# Surrogate-model predictions for possibly hypothetical materials (not simulated directly)

rhombohedral AlGa2Pt4Mg (space group R-3m) by ML-r2SCAN meta-GGA => root-mean-square Fermi velocity 9.4 ×10⁵ m/s
Zn2Ni7Ir7Pd2Pt4 (space group P-6m2) by ML-r2SCAN meta-GGA => root-mean-square Fermi velocity 2.70 ×10⁵ m/s
monoclinic Pd5Ni2GaIn3 (space group C2/m) by ML-r2SCAN meta-GGA => root-mean-square Fermi velocity 5.88 ×10⁵ m/s
Ca2VGe3 (space group Fmmm) by ML-r2SCAN meta-GGA => root-mean-square Fermi velocity 2.97 ×10⁵ m/s
InNbS2 (space group P63/mmc) by ML-r2SCAN meta-GGA => root-mean-square Fermi velocity 4.76 ×10⁵ m/s
monoclinic Er2AgMg6 (space group C2/m) by ML-r2SCAN meta-GGA => root-mean-square Fermi velocity 5.07 ×10⁵ m/s
Hf3TaPd3Fe5 (space group P3m1) by ML-r2SCAN meta-GGA => root-mean-square Fermi velocity 1.91 ×10⁵ m/s
orthorhombic Pt6Hf5Nb (space group Cmmm) by ML-r2SCAN meta-GGA => root-mean-square Fermi velocity 5.63 ×10⁵ m/s
EuPt2Si2 (space group I4/mmm) by ML-r2SCAN meta-GGA => root-mean-square Fermi velocity 3.83 ×10⁵ m/s
orthorhombic Bi5RhCa2 (space group Cmcm) by ML-r²SCAN+rVV10 => root-mean-square Fermi velocity 4.90 ×10⁵ m/s
HoNbO2 (space group P-6m2) by ML-r2SCAN meta-GGA => root-mean-square Fermi velocity 2.77 ×10⁵ m/s
orthorhombic Cu2AsTeSe2 (space group Cmc2_1) by ML-r2SCAN meta-GGA => root-mean-square Fermi velocity 2.75 ×10⁵ m/s
Y3PdGa3Sn2 (space group P-1) by ML-r2SCAN meta-GGA => root-mean-square Fermi velocity 4.62 ×10⁵ m/s
monoclinic SnNi8InLa2 (space group Pm) by ML-r2SCAN meta-GGA => root-mean-square Fermi velocity 2.26 ×10⁵ m/s
tetragonal Ni3Al3Y6SrBa5 (space group I4/mmm) by ML-r2SCAN meta-GGA => root-mean-square Fermi velocity 2.26 ×10⁵ m/s
Ga2Zn (space group Immm) by ML-r2SCAN meta-GGA => root-mean-square Fermi velocity 14.3 ×10⁵ m/s